1. AlGa₂Th [P-3m1]: ML-r2SCAN meta-GGA α_s (opaque sample) 34.1 %
2. AlNp₃Hf₂Si₁₂ [I4mm]: ML-r2SCAN meta-GGA α_s (opaque sample) 40.8 %
3. Pt₁₈Ag₅Mn₄Mg₃Ca₃ [Cm]: ML-r2SCAN meta-GGA α_s (opaque sample) 36.7 %
4. WRh3 [Pmm2]: ML-r2SCAN meta-GGA α_s (opaque sample) 33.5 %
5. In₃V₂Nd₅N₈ [P6₃/mmc]: ML-r2SCAN meta-GGA α_s (opaque sample) 55.9 %
6. Ho4BGa12 [Im-3m]: ML-r2SCAN meta-GGA α_s (opaque sample) 30.8 %
7. La2NiAl4Ge2 [I4/mmm]: ML-r2SCAN meta-GGA α_s (opaque sample) 49.5 %
8. PdZnV [P-62m]: ML-r2SCAN meta-GGA α_s (opaque sample) 38.0 %